Surrogate-model predictions

formula; theory; remark; result
cubic La(111) deposited on Hf2S(0001); surrogate r²SCAN+rVV10; -; separation work 2.7 J/m²
ScRh3(110) deposited on BiAlO3(11-20); surrogate r²SCAN+rVV10; this method failed a lab check: work of separation; separation work 3.1 J/m²
TaNi2(112) deposited on AuSn4(010); surrogate r²SCAN+rVV10; -; separation work 2.8 J/m²
Pt(001) on a VB(111) substrate; surrogate r²SCAN+rVV10; this method has passed no lab check, and failed one on pairs that react; ideal work of separation (W_sep) 4.9 J/m²
Pd3S(001) deposited on CaZnF4(101); surrogate r²SCAN+rVV10; this method failed a lab check: work of separation; separation work 0.8 J/m²
Li2S(110) deposited on CrN(100); surrogate r²SCAN+rVV10; -; separation work 1 J/m²
WP2(111) deposited on HfSi(001); surrogate r²SCAN+rVV10; -; separation work 2.6 J/m²
CaTi2O4(010) deposited on WSi2(101); surrogate r²SCAN+rVV10; -; separation work 2.1 J/m²
ThTe(110) deposited on PrPt2(100); surrogate r²SCAN+rVV10; -; separation work 2.7 J/m²
TiN(001) on a Ti-terminated Ti2GaC(0001) substrate; surrogate r²SCAN+rVV10; this method has passed no lab check, and failed one on pairs that react; ideal work of separation (W_sep) 3 J/m²
TmTl(110) deposited on LaNi2(110); surrogate r²SCAN+rVV10; -; separation work 2.5 J/m²
Pt3Sn(111) on a LaGaO3(100) substrate; surrogate r²SCAN+rVV10; this method failed a lab check: a work of adhesion's change between two substrates; ideal work of separation (W_sep) 1.2 J/m²
Ca(111) on MoB(110) (α-MoB structure); surrogate r²SCAN+rVV10; this method has passed no lab check, and failed one on pairs that react; ideal work of separation (W_sep) 2.5 J/m²
Pd3Sn(111) deposited on trigonal GeO2(10-10); surrogate r²SCAN+rVV10; this method failed a lab check: work of separation; separation work 2 J/m²
SrGa4(101) deposited on HoRh(111); surrogate r²SCAN+rVV10; -; separation work 3.1 J/m²
NiAl(110) deposited on KPrS2(10-14); surrogate r²SCAN+rVV10; this method failed a lab check: work of separation; separation work 0.9 J/m²